## Sc₆In₂B (space group Fm-3m), neutral indium vacancy defect (Vac_In), indium-rich environment
ML-r2SCAN results
E_form: 3.6 eV